Neither calculated nor measured, every value below is a machine-learned model's estimate of what the named method would find. Some random noise has been added.

What does ML-HSE06 give for the binding energy (drop in energy from two distant neutral defects to one neutral pair) of the nearest-neighbour configuration of the Re_Cu substitutional defect and one H atom in place of a host O atom in Cu2O (Pn-3m)? 1.62 eV.
Method: ML-r2SCAN; property: impurity-modified work of separation; structure: Sr(111) on Al-ended V2AlC(0001) (211 MAX structure) with C at 5.2 atoms per nm² where the two meet (remark: not checked against measurements); value: 1.37 J/m².
If ML-HSE06 is used for Pt at an interstitial site attached to a vacancy with four As on neighbouring lattice sites in silicon, the resulting interstitial trapping energy (energy before capture minus energy after, neutral charge states throughout) is 2.0 eV.
The value we adopt for the ML-r2SCAN relaxed work of separation (impurity left on the energetically preferred surface) of the Nb(110)/B-type pentoxide-type Nb2O5(111) interface after the addition of 11.9 P atoms per square nanometre (remark: not checked against measurements) is 0.0 J/m².
For Cu at an interstitial site in the first coordination shell of interstitial Cu in germanium, we find the ML-HSE06 pairing energy (isolated neutral defects minus neutral pair, positive if bound) to be 0.55 eV.
In ML-HSE06, the binding energy associated with a vacancy left by a missing C atom paired with the Pt-on-Si substitution at nearest-neighbour distance in 4H-SiC (remark: all defects neutral) is about 5.64 eV.
The ML-HSE06 functional places the binding energy for the 1NN complex of substitutional La on the Cd site with W at an interstitial site in CdTe (remark: all defects neutral) at 0.4 eV.
Q: What is the ML-r2SCAN bulk-to-interface transfer energy (dopant energy at the best interface site minus that in the semiconductor) for C at an interstitial site in the interfacial region of Hf (hcp)/SiGe(001) (remark: an idealized interface)? A: -3.0 eV.
Next is the nearest-neighbour configuration of one Ag atom in place of a host Ga atom and Cl at a site normally held by As in zinc-blende GaAs, where ML-HSE06 puts the pair stabilization energy (energy saved by combining two neutral defects into a neutral complex) at 2.3 eV.
We report the ML-HSE06 defect-pair binding energy (all species neutral, positive for attraction) for the first-neighbour pair formed by the Ti-on-In substitution and interstitial Pd in InP (F-43m) as 0.74 eV.
With the ML-r2SCAN functional, the segregation energy (negative when the best interface site is more stable than a site inside the semiconductor) for the N_Ge substitutional defect at the interface of Ir2Si on Ge(001) (remark: an idealized interface) works out to about -0.94 eV.
Checked the ML-HSE06 binding energy for a single F interstitial in the first coordination shell of the P-on-As substitution in zinc-blende GaAs (remark: all defects neutral) and got about 0.3 eV.
The table lists the ML-HSE06 binding energy (separated minus paired, all defects neutral) for a defect pair in germanium with one Li atom in an interstitial position next to the Au_Ge substitutional defect as 0.7 eV.
Entry for Ge containing the Fe_i defect attached to a vacancy with four Be on neighbouring lattice sites: ML-HSE06 interstitial trapping energy (energy before capture minus energy after, neutral charge states throughout) = about 2.02 eV.
The ML-HSE06 value of the neutral binding energy (referenced to the two isolated neutral defects, positive if pairing is favoured) for the 1NN complex of substitutional Co with substitutional S on the Si site in silicon is 2.6 eV.
The short answer is that the ML-HSE06 sequential binding energy (energy with which the preformed neutral cluster holds one further neutral interstitial) for interstitial Cr trapped by a monovacancy with three Te substituted in its first shell in Ge (Fd-3m) is about 1.5 eV.
